Learned estimates of DFT results for real and hypothetical materials (not simulated directly).

AgAlSeS in I212121 by ML-r2SCAN and r2SCAN+rVV10 → birefringence Δn 0.073
orthorhombic B6 Ba6 Ho1 O18 Sc1 in Pnma, no. 62 by ML-r²SCAN → birefringence Δn 0.025
monoclinic O5 Se1 Ti1 in C2/c, no. 15 by ML-r2SCANh, of the electrons alone, at long wavelengths → birefringence Δn 0.290
monoclinic Pt31 S32 W1 in P2$_{1}$/c, no. 14 by ML-HSE06 → birefringence Δn 0.220
monoclinic Ni1 O3 Zn2 in Cc, no. 9 by ML-B3LYP, of the electrons alone, at long wavelengths → birefringence Δn 0.016
orthorhombic Ca1 Ga5 Ni2 O14 Te1 in P2$_{1}$2$_{1}$2$_{1}$, no. 19 by ML-HSE06 → birefringence Δn 0.211
monoclinic O6 Pt2 Sn1 in C2/m, no. 12 by ML-HSE06 → birefringence Δn 0.857
monoclinic ordered Cs$_{1.5}$K$_{1.5}$Bi in C2, no. 5 by ML-r2SCAN and r2SCAN+rVV10 → birefringence Δn 0.197
tetragonal Ag1 Ca1 F1 Te1 in P4/nmm, no. 129 by ML-r²SCAN → birefringence Δn 0.248
La2MgSnO6 in P21/c by ML-HSE06 → birefringence Δn 0.035
Hf4Ga9Fe4As6O42 in P21 by ML-r2SCAN+U and HSE06 → birefringence Δn 0.060
tetragonal Al2 As4 Cd1 Sn1 in I$\bar{4}$2m, no. 121 by ML-HSEsol, of the electrons alone, at long wavelengths → birefringence Δn 0.027